ML estimates for materials that may not exist

[ML-RPBE] WCuB₃(010) in No. 63: adsorption energy of H by RPBE = -0.20 eV
[ML-RPBE] ordered Ba₀.₅Sr₀.₅CeSmIn₂(201) in No. 127: adsorption energy of H by RPBE = -0.72 eV
[ML-DFT (r2SCAN)] CrCoGe(11-21) in No. 189: adsorption energy of H by r2SCAN = -0.86 eV
[an ML model of the study of adsorption in HSE06+D4 (starting from r2SCAN's structures)] Ta₃Ti₃AlW₉(100) in No. 223: adsorption energy of Cl by HSE06+D4 = -2.84 eV
[ML-DFT (r2SCAN)] Y₃Pd₄Ge₄(114) in No. 71: adsorption energy of C by r2SCAN = 2.78 eV
[ML-RPBE] NbNi₆Be(111) in No. 225: adsorption energy of N by RPBE = -0.32 eV
[ML-RPBE] PdCO₄(100) in No. 65: adsorption energy of Cl by RPBE = 0.98 eV
[ML-RPBE] TaNiB3 in Cmcm, (110) surface: adsorption energy of O by RPBE = -0.94 eV
[ML-RPBE] Ti₄GeSe₈(10-1) in No. 2: adsorption energy of CO by RPBE = -0.45 eV
[an ML model of the study of adsorption in HSE06 (starting from r2SCAN's structures)] Pb₂S(10-12) in No. 164: adsorption energy of H by HSE06 = 0.41 eV
[ML-RPBE] GdScTl₃SeI₇(201) in No. 8: adsorption energy of O by RPBE = 1.17 eV
[an ML model of the study of adsorption in HSE06+D4 (starting from r2SCAN+D4's structures)] Bi₄SiSe₇(0001) in No. 164: adsorption energy of CO by HSE06+D4 = -0.22 eV
[an ML model of the study of adsorption in HSE06+D4 (starting from r2SCAN+rVV10's structures)] LaBe₂N₂(110) in No. 127: adsorption energy of O by HSE06+D4 = -2.35 eV
[ML-RPBE] Ca3Zn5In12Ga8Pd2 in C2/m, (001) surface: adsorption energy of O by RPBE = -0.05 eV
[ML-DFT (r2SCAN)] La₂Te₃(100) in No. 70: adsorption energy of H by r2SCAN = 0.85 eV
[an ML model of the study of adsorption in HSE06 (starting from r2SCAN's structures)] NaF₂(100) in No. 60: adsorption energy of O by HSE06 = 3.61 eV
[ML-BEEF-vdW, on RPBE's structures] Zr4AlSiC2 in P-31m, (10-12) surface: adsorption energy of CO by BEEF-vdW = -2.15 eV
[an ML model of the study of adsorption in HSE06 (starting from r2SCAN's structures)] Sc32GaC24N7 in Pmmm, (001) surface: adsorption energy of N by HSE06 = -1.35 eV
[an ML model of the study of adsorption in HSE06+D4 (starting from r2SCAN's structures)] Mn₃CuAl₄(011) in No. 47: adsorption energy of OH by HSE06+D4 = -1.18 eV
[an ML model of the study of adsorption in HSE06 (starting from r2SCAN+rVV10's structures)] YAsSi₄(101) in No. 21: adsorption energy of S by HSE06 = -1.48 eV
[ML-DFT (r2SCAN)] ordered Ba₁.₅Sr₁.₅CaYAg(130) in No. 65: adsorption energy of CH3 by r2SCAN = -0.05 eV
[an ML model of the study of adsorption in HSE06 (starting from r2SCAN+rVV10's structures)] Ga₄GeAs₂Te(103) in No. 121: adsorption energy of CO by HSE06 = -0.31 eV
[ML-DFT (r2SCAN)] CrAl₄C₄(10-12) in No. 194: adsorption energy of H by r2SCAN = -1.19 eV
[ML-BEEF-vdW, on RPBE's structures] Ca₂Al₂Ir₂O₉(001) in No. 60: adsorption energy of OH by BEEF-vdW = 0.10 eV
[ML-RPBE] MgBa9Si4 in I4/mcm, (211) surface: adsorption energy of CO by RPBE = -1.20 eV
[ML-RPBE] Nb₁₆Te₃(10-14) in No. 166: adsorption energy of CO by RPBE = -2.54 eV
[an ML model of the study of adsorption in HSE06+D4 (starting from r2SCAN's structures)] TiIrAl₅(100) in No. 123: adsorption energy of H by HSE06+D4 = -0.87 eV
[ML-BEEF-vdW, on RPBE's structures] LuScRu₂(110) in No. 225: adsorption energy of H by BEEF-vdW = -1.01 eV
[an ML model of the study of adsorption in HSE06+D4 (starting from r2SCAN's structures)] SrO(100) in No. 225: adsorption energy of H by HSE06+D4 = 1.05 eV
[ML-RPBE] ZrAsSb(001) in No. 129: adsorption energy of H by RPBE = 0.06 eV
[an ML model of the study of adsorption in HSE06+D4 (starting from r2SCAN's structures)] Se₃CuZn₄(100) in No. 139: adsorption energy of CO by HSE06+D4 = -0.56 eV
[an ML model of the study of adsorption in HSE06+D4 (starting from r2SCAN+rVV10's structures)] Nb2TaCo in Fm-3m, (110) surface: adsorption energy of CO by HSE06+D4 = -2.92 eV